Surrogate-model predictions

ML-estimated HSE06 hybrid DFT gives the scandium-lithium pair (Sc_Si–Li_Si) in diamond cubic elemental silicon in Fd-3m, no. 227 a binding energy Eb ((Li_Si-Sc_Si)′ formed from Li_Si^{×} + Sc_Si′, positive if bound) of 1.33 eV.